Within ML-r2SCAN+rVV10, a (310) slab of RuSn₃KF₃ [Pm3̄m] is found to have an ionisation energy of 4.05 eV.

Within ML-r2SCAN meta-GGA, non-crystalline Ni₈₁Hf₉P₁₀ (at.%) (remark: a learned potential made the glass) is found to have a formation energy E_f of -0.24 eV/atom.

Within ML-r2SCAN+rVV10, Nb₅₃Sn₁₃Ga₁₂Se₂₂ glass (at.%) (remark: a learned potential made the glass) is found to have a Young's modulus E of 96 GPa.

monolayer GeS on Pd(111) was studied in ML-r2SCAN+rVV10, where its unrelaxed work of separation W_sep equals 2.32 J m⁻².

RuZn3 on H-terminated diamond(111) was studied in ML-r2SCAN with HSE06 band edges (remark: this method failed a lab check), where its φ_Bn equals 4.80 eV.

Within an ML model of the study of a defect (r2SCAN, against HSE06's band edges), tantalum on the phosphorus site (Ta_P) in MgP₂ [Pna2₁] (remark: further charges may be stable) is found to have a defect formation energy at mid-gap under the most favorable growth conditions of 5.18 eV.

Within ML-r2SCAN on a learned potential's paths, lithium interstitial migration in Cu₃Ti₄LiS₈ [P1̄] (path: the easiest) is found to have a migration energy barrier of 0.38 eV.

Within ML-r2SCAN+rVV10 with HSE06 band edges, I4/mcm CuAl2(211) on F-43m GaAs(110), fit 4 (remark: this method failed a lab check) is found to have a φ_Bn of 0.73 eV.

Au₆Pd₈Sn₈Co₄Fe₉Zr₂ [P4̄3m] was studied in ML-r2SCAN meta-GGA, where its shear modulus of elasticity equals 33.9 GPa.

Within ML-DD-RSH-CAM, antisite rubidium on the chlorine sublattice (Rb_Cl) in rubidium perchlorate (RbClO₄) [P3̄m1] (remark: further charges may be stable) is found to have a trap level E_t − E_v (0/-) of 5.90 eV.

largely disordered La3Pt on amorphous HfO2 was studied in ML-r2SCAN meta-GGA (remark: a learned potential made the glass; this method failed a lab check), where its effective work function equals 3.32 eV.

Within ML-r2SCAN+rVV10, a (001) slab of C₁₁H₁₉NO₈ [P1̄] is found to have an ionisation energy of 5.64 eV.

the InAlN (In fraction 0.25)–AlGaN (Al fraction 0.625) heterointerface, strained to GaN (0001) was studied in ML-HSE06+SOC (remark: this method failed a lab check), where its valence band offset ΔE_v (positive if lower in Al₀.₆₂₅Ga₀.₃₇₅N) equals 0.19 eV.

As₂₂Sb₃₃Se₄₅ glass (at.%) was studied in ML-r2SCAN+rVV10 (remark: a learned potential made the glass), where its Young's modulus E equals 20.5 GPa.

Within ML-r2SCAN+rVV10 with HSE06 band edges, the Fm3̄m MgS(100)/R3̄m RbPrSe₂(0001) heterointerface (remark: 4f levels left out) is found to have a valence band offset ΔE_v (positive if lower in RbPrSe₂) of -3.41 eV.

Within ML-r2SCAN+rVV10, CuPd(110)/LaInO₃(100) (orthorhombic perovskite structure) (remark: this method failed a lab check) is found to have an interface separation energy of 1.56 J m⁻².

A (114) slab of MoTa₂Hf [Immm] was studied in ML-r2SCAN meta-GGA, where its surface energy γ equals 2.62 J m⁻².

Within ML-r2SCAN meta-GGA, Pt₂RhB [Cm] is found to have a shear modulus of elasticity of 54 GPa.

Within ML-HSE06 hybrid DFT, S on Cu's site in CuMg14BS16 [Cm] (remark: further charges may be stable) is found to have a trap level E_t − E_v (+/0) of 0.63 eV.

Within ML-r2SCAN with HSE06 band edges, vanadium on the germanium site in calcium metagermanate (CaGeO₃) [P1̄] (remark: further charges may be stable) is found to have a trap level E_t − E_v (+/0) of 3.42 eV.

PdHoCsO₃ [C2/m] was studied in ML-HSE06 hybrid DFT (remark: 4f levels left out), where its estimated band-gap energy equals 2.30 eV.

Within ML-r2SCAN meta-GGA, ZrCr₂ on top of InAlAs₂(110) is found to have an interfacial energy of 0.13 J m⁻².

Within ML-r2SCAN meta-GGA, Fe₄BSb₂ [I4/mcm] is found to have a bulk modulus of 89 GPa.

A (010) slab of VSr₃Sb₃ [Cmce] was studied in ML-r2SCAN meta-GGA, where its work function φ equals 2.89 eV.

a Fm3̄m Rh(110)/P6₃/mmc InGaO₃(112̄0) stack was studied in ML-r2SCAN+rVV10 with HSE06 band edges (remark: this method failed a lab check), where its φ_Bn equals 0.46 eV.

the Hg₀.₁₈₇₅Cd₀.₀₆₂₅Mg₀.₇₅S₀.₈₇₅Se₀.₁₂₅–ZnSSe (Se fraction 0.625) heterointerface, strained to ZnSe (001) was studied in ML-HSE06+SOC (remark: this method failed a lab check), where its valence band offset ΔE_v (positive if lower in ZnS₀.₃₇₅Se₀.₆₂₅) equals -0.76 eV.

Sn₃La₂O₈ [C2/m] was studied in ML-HSE06 hybrid DFT, where its estimated band-gap energy equals 2.28 eV.

Within ML-r2SCAN+rVV10, Li5Te2Cl [I4/mcm] is found to have an electron effective mass m* of 0.47 mₑ.

Ga(010) on HfO2(−111) (baddeleyite structure) was studied in ML-r2SCAN+rVV10 with HSE06 band edges, where its φ_Bn equals 1.88 eV.

Within ML-r2SCAN meta-GGA, Pt₃PdLaB [P6/mmm] is found to have a bulk modulus of 179 GPa.

the TiTe₂–ML WSSe (Se side down) interface was studied in ML-r2SCAN+rVV10 with HSE06 band edges (remark: this method failed a lab check), where its φ_Bn equals 1.63 eV.

Zn₃₅Ge₄₉S₁₆ glass (at.%) was studied in ML-r2SCAN+rVV10 (remark: a learned potential made the glass), where its formation energy E_f equals -0.09 eV/atom.